{"compound": "MnCoSn", "space_group": "Pnma", "method": "ML-PBEsol", "electrical resistivity at 300 K [uOhm cm]": 41}
{"compound": "TmPd5Ag4", "space_group": "Cmmm", "method": "ML-r2SCAN", "electrical resistivity at 300 K [uOhm cm]": 5}
{"compound": "MgPt₂Si", "space_group": "Fm3̄m", "method": "ML-r2SCAN", "electrical resistivity at 300 K [uOhm cm]": 21}
{"compound": "MnPdRu₄Rh₂O₁₄", "space_group": "Pmmm", "method": "ML-r2SCAN", "electrical resistivity at 300 K [uOhm cm]": 44}
{"compound": "NiIn₂Be", "space_group": "P6₂22", "method": "ML-PBEsol + SOC", "electrical resistivity at 300 K [uOhm cm]": 18}
{"compound": "LaY2InSi6Ir4", "space_group": "Pmn21", "method": "ML-PBEsol + SOC", "electrical resistivity at 300 K [uOhm cm]": 47}
{"compound": "ZrMgPdGa", "space_group": "F-43m", "method": "ML-r2SCAN", "electrical resistivity at 300 K [uOhm cm]": 25}
{"compound": "Y₂PtInGaIr₃", "space_group": "P3m1", "method": "ML-PBEsol", "electrical resistivity at 300 K [uOhm cm]": 37}